ML estimates for known or invented materials:

Q: What does ML-r2SCAN give for CoPt8 (I4/mmm)?
A: The resistivity times mean free path along best axis is 6.65 ×10⁻¹⁶ Ω m².

Q: What does ML-r2SCAN give for CaYNi2P2 (P-3m1)?
A: The resistivity times mean free path along best axis is 14.9 ×10⁻¹⁶ Ω m².

Task: estimate the ML-r2SCAN result for Mg2Zr8In2CuAg4 (P-4m2).
Answer: resistivity times mean free path along best axis 21.3 ×10⁻¹⁶ Ω m²

Task: estimate the ML-r2SCAN result for MgAg2Zn4 (R-3m).
Answer: resistivity times mean free path along best axis 10.0 ×10⁻¹⁶ Ω m²

Q: What does ML-r2SCAN give for GdRu2B2C (I4/mmm)?
A: The resistivity times mean free path along best axis is 9.8 ×10⁻¹⁶ Ω m².

Task: estimate the ML-r2SCAN result for Ba2Y6SbAu13 (P3m1).
Answer: resistivity times mean free path along best axis 23.8 ×10⁻¹⁶ Ω m²

Task: estimate the ML-r2SCAN result for Pd2CrRu3 (Cmmm).
Answer: resistivity times mean free path along best axis 6.71 ×10⁻¹⁶ Ω m²

Task: estimate the ML-r²SCAN+rVV10 result for Si2SbTe (I41/amd).
Answer: resistivity times mean free path along best axis 12.5 ×10⁻¹⁶ Ω m²

Task: estimate the ML-r2SCAN result for In2Sc3Sn4 (Cmc21).
Answer: resistivity times mean free path along best axis 19.4 ×10⁻¹⁶ Ω m²

Task: estimate the ML-r2SCAN result for Hf2Cu5Ni4Se8S3 (Amm2).
Answer: resistivity times mean free path along best axis 45.6 ×10⁻¹⁶ Ω m²

Q: What does ML-r2SCAN give for SrMg2Ga6 (Immm)?
A: The resistivity times mean free path along best axis is 16.3 ×10⁻¹⁶ Ω m².

Q: What does ML-r2SCAN give for ScHfCo2 (P4/mmm)?
A: The resistivity times mean free path along best axis is 13.1 ×10⁻¹⁶ Ω m².